Neither calculated nor measured, every value below is a machine-learned model's estimate of what the named method would find. Some random noise has been added.

The predicted binding energy (neutral pair relative to its separate neutral parts, positive if bound) for Na at an interstitial site paired with a single Cu atom replacing Si at nearest-neighbour distance in silicon, using ML-HSE06, is 1.8 eV.
[ML-HSE06] The pairing energy (isolated neutral defects minus neutral pair, positive if bound) for interstitial Cl captured by the O monovacancy in quartz-type GeO2 is 6.0 eV.
The value we adopt for the ML-r2SCAN interface segregation energy (referenced to the dopant inside the semiconductor, negative if the best interface site attracts it) of H at an interstitial site at the interface that Si(111) forms with Cu (fcc) (remark: an idealized interface) is -0.79 eV.
For reference, the ML-r2SCAN dopant segregation energy (positive if the dopant prefers the semiconductor interior to every interface site) for the Au_i defect at the buried interface of CoSi2-covered Ge(001) (remark: an idealized interface) is -3.1 eV.
ML-HSE06 predicts the incremental interstitial binding energy for interstitial B held at a vacancy whose nearest neighbours include four Al in germanium (remark: all defects neutral) to be about 4.58 eV.
